Machine-learning estimates, not calculations

surrogate HSE06 gives Sc incorporated on the Hf sublattice next to interstitial vanadium in ferroelectric orthorhombic HfO2 an association energy for neutral pair from neutral constituents (energy cost of separating the pair) of 4 eV.
ML-predicted HSE predicts that vacancy-mediated vanadium diffusion on the carbon sublattice in 4H-CSi [P63mc] (charge state -2) has a migration barrier of 3.88 eV.